Predictions of a model fitted to DFT:

Calculations on a film of PdCoO$_{2}$(01-12) on Cu$_{2}$GeTe$_{3}$(121), lattice match 2 with ML-r2SCAN+rVV10 yield a contact potential of 0.4 eV.